Task: estimate the ML-r2SCAN result for the IrAl–a-ZrO2 interface (remark: a learned potential made the glass).
Answer: unrelaxed interfacial separation energy per unit area 2.71 J m⁻²

Q: What does ML-r2SCAN with HSE06 band edges give for Ca_Y in YAl3(BO3)4 (R32, No. 155) (remark: further charges may be stable)?
A: The acceptor level (0/-1) above Ev is 1.33 eV.

Q: What does ML-r2SCAN+rVV10 give for two-layer FeCdTe4 (remark: this method failed a lab check)?
A: The separation energy per unit area is 0.379 J m⁻².

Task: estimate the ML-r2SCAN with HSE06 band edges result for Hf5Si3/Si(111), with Ge segregated at the interface (remark: this method failed a lab check).
Answer: n-type Schottky barrier 0.43 eV

Task: estimate the ML-r2SCAN result for Rb2Au3(011) (Immm, No. 71).
Answer: r2SCAN-calculated fluorine adsorption energy ΔE_F -1.30 eV

Task: estimate the ML-r2SCAN result for PdPb3 (Pmn21).
Answer: bulk resistivity at room temperature 43.7 μΩ cm

Task: estimate the ML-r2SCAN result for Ru3IrHgSb9Te3 (R3, No. 146).
Answer: ΔHf -0.28 eV/atom

Q: What does ML-r2SCAN give for Y4Ta3Nb2Cu5Tc4 (P4/mmm, No. 123)?
A: The shear elastic modulus is 59 GPa.